Estimates from a network trained on simulations for real and hypothetical materials (not first-principles results):

Calculations on VSi3C3H2S2 in P3m1 with ML-r2SCAN yield an estimated VBM–CBM gap of 0.11 eV.
Calculations on Ti2Ni3Pt2N2 in C2/m with ML-r2SCAN yield an estimated VBM–CBM gap of 0.00 eV.
With ML-r2SCAN, we obtain for CaNiGa5 in P4/mmm an estimated VBM–CBM gap of 0.00 eV.
With ML-r2SCAN, we obtain for BaSr2Zn2Ge2 in Pmn2_1 an estimated VBM–CBM gap of 0.00 eV.